According to ML-DFT-HSE06, S0.62Sb0.26Ge0.12 glass (remark: a learned potential made the glass) has a predicted electronic band gap ignoring tail states of 2.7 eV. At the ML-DFT-r2SCAN level, orthorhombic HgLa2Se4 (Fddd, No. 70) (remark: without LO-TO splitting) shows a highest phonon wavenumber at q = 0 (without LO–TO splitting) of 205 cm-1. According to ML-r2SCAN with HSE06 band edges, a phosphorus interstitial in monoclinic NiMg3Si4P8 (C2, No. 5) (remark: further charges may be stable) has a (0/-) CTL above the VBM of 1.1 eV. According to ML-DFT-r2SCAN, trigonal PbNi14Nb2Pr2La (P3m1, No. 156) (remark: 4f levels left out) has a predicted energy gap of 0.0 eV. According to ML-r2SCAN+rVV10, Zr0.89Zn0.11Ox glass (remark: a learned potential made the glass) has a mass density ρ_m of 5.5 g/cm^3. According to ML-DFT-r2SCAN, Y2Pd4ZnMg3 (P-4m2) has a predicted energy gap of 0.0 eV. According to ML-HSE06+SOC, the Hg0.375Cd0.125Mg0.5Te/InSb heterojunction, strained to CdTe (001) (remark: this method failed a lab check) has a CBM of the second layer relative to the first layer of -0.4 eV. According to ML-DFT-r2SCAN, the (110) surface of tetragonal AlSi2 (I4/mmm, No. 139) has a vacuum work function of 4.3 eV. According to ML-DFT-PBEsol, NaSr3TaO6 (R-3c) has a compression modulus of 98 GPa. At the ML-DFT-r2SCAN level, rhombohedral Os4ZnAs9P3 (R3, No. 146) shows a rigidity modulus of 104 GPa. According to ML-r2SCAN+rVV10, the (010) surface of orthorhombic Al6MgSiAs8 (Pmn2_1, No. 31) (from the bulk band edges) has an IP of 5.4 eV. At the ML model of a dielectric-dependent hybrid+SOC level, the Ba0.5Pb0.5TiO3/AgNbO3 heterojunction, strained to Ba0.5Pb0.5TiO3 (001) (remark: this method failed a lab check) shows a CBM of the second layer relative to the first layer of -0.4 eV.